Learned estimates of DFT results for known or invented materials:

With ML-r2SCAN+rVV10 with HSE06 band edges, we obtain for a film of YPtSb(100) on BaCu4S3(010) a valence band offset (film relative to the substrate) of 1.03 eV.
Calculations on a film of CuBS2(110) on B(10-11) with ML-r2SCAN+rVV10 with HSE06 band edges yield a valence band offset (film relative to the substrate) of -1.11 eV.
Calculations on InAs/Ga0.0625In0.9375P, pseudomorphic on In0.9375Ga0.0625As(110) with ML-HSE06+SOC (remark: this method failed a lab check) yield a conduction band offset (second layer relative to the first layer) of 0.26 eV.
Calculations on Cs2HfSi2C16 (P6_422) with ML-r2SCAN, quasi-harmonic to first order yield a r2SCAN-calculated average linear thermal expansivity at T = 300 K of 6.8 10⁻⁶/K.
With ML-DFT-r2SCAN, we obtain for crystalline Zr3Ta on a HfSiO4 substrate (remark: a learned potential made the glass; this method failed a lab check) a gate electrode EWF of 3.95 eV.
With ML-DFT-r2SCAN, we obtain for the (010) face of ScNb3C4 (Cmmm) a γ_surf of 1.55 J m-2.
With ML-DFT-HSE06, we obtain for Ca2Zn3Si5P10 (P-1) an estimated band-gap energy of 1.52 eV.
Calculations on Zn vacancy in ZnO (P63mc) with ML-PBE0 (remark: further charges may be stable) yield a (1+/0) CTL above the VBM of 0.60 eV.